Estimates, from a fitted model

Columns: ML-estimated band gap [electron volts]; ML-estimated linear thermal expansivity [10⁻⁶/K]; ML-estimated polycrystalline bulk modulus [gigapascals]
Rb8TiSeI4Cl6: 2.34 34.2 13.5
K4Ge(AsSe3)4: 1.66 29.2 16.3
Sr2AlSbO6: 4.39 9.0 178
Bi0.69Dy0.31VO4: 2.60 7.7 94
Zn0.03CuNi0.97C4O4: 2.42 8.5 43.9
Cu2Ta2VO8: 1.74 5.6 120
CsPb0.32Sn0.68I3: 1.30 30.2 14.5
Ba2.67La0.6Sn0.4Bi2.33Se8: 0.88 15.7 41.2
TlSbSe3: 1.07 17.7 24.8
SrSbO3: 2.46 10.8 133
ZrBa2Cu2S5: 1.43 14.1 58
YMnCuS3: 2.10 10.6 66
Sm0.2Ho0.8BiW2O9: 3.31 7.0 101
CdSeO4 [Pmn2_1]: 4.08 11.0 62
Co2GeHgSe4 [P3121]: 0.97 11.3 48.8
SrC2Ir2O: 1.10 8.7 132
MoS1.02Se0.98: 1.66 8.5 53
Na0.4Li0.6Se: 1.56 30.0 23.6
LiCaIrH6: 3.35 22.1 52
Zn3Cr4As6O24: 2.85 7.3 103
GeS0.2Se0.8: 1.25 14.3 37.4
Dy0.95Nd0.05VO4: 3.69 4.6 130
KLaGeO4: 5.46 12.6 76
O7Ti2Fe2: 1.97 8.3 197
Ge0.995In0.005Se2: 2.36 10.9 18.8
Mg3P3BBi2O15: 4.39 9.2 89
Rb1.56Mg0.7Ti7.3O16: 3.20 9.0 137
ZrS1.7Se0.3 [P-3m1]: 1.57 13.2 38.5
Ga0.8Sb1.2Se0.3: 0.59 9.3 45.6
Cs2Ba3Te4: 3.13 24.6 19.1
Sn0.2Ge0.8Se: 1.01 14.0 34.9
YbTaO3.8N0.2: 4.03 6.2 179